At the ML-r2SCAN level, AgGe$_3$ [Ia$\bar{3}$d] shows an ε$_2$^inter(5 eV) of 6.1. According to ML-r2SCAN, intermetallic SmPt4In2Al [R-3m, rhombohedral] has an ε$_2$^inter(5 eV) of 7.1. At the ML-r2SCAN level, Ba4PdAlAs (barium palladium aluminum arsenide) [P4/mmm, tetragonal] shows an ε$_2$^inter(5 eV) of 4.7. At the ML-r2SCAN level, Nb2V3Pd [Pm] shows an ε$_2$^inter(5 eV) of 12.